Estimates from a network trained on simulations for real and hypothetical materials (not calculations).

We ran ML-DFT-r2SCAN on V_S^0 in Li2MgSiSe3S in P-1 (under sulfur-rich conditions) and found that its formation energy is 3.33 eV. When the HfSiO4/Ta3Al interface is calculated with ML-DFT-r2SCAN (remark: a learned potential made the glass), the unrelaxed work of separation is 1.65 J/m². We ran ML-DFT-r2SCAN on the ZrO2/Al3Sr interface (remark: a learned potential made the glass) and found that its unrelaxed work of separation is 1.96 J/m². We ran ML-r2SCAN+U on a learned potential's paths on yttrium vacancy hopping in Y2VO5 in C2/c (ion charge: 3, path: the easiest) and found that its migration barrier is 1.78 eV. We ran ML-r2SCAN+rVV10 on BiSeAt in Cc and found that its hole mass is 0.87 m_e. When CrSbO2F6 in P-1 is calculated with ML-r2SCAN+U, the electron effective mass is 17.3 electron masses. When the NbRh3B(210) surface in Pm-3m is calculated with ML-DFT-r2SCAN, the work function is 4.47 eV. When the ML antimonene/AuAl2 (111) interface is calculated with ML-r2SCAN+rVV10, the unrelaxed work of separation is 0.87 J/m².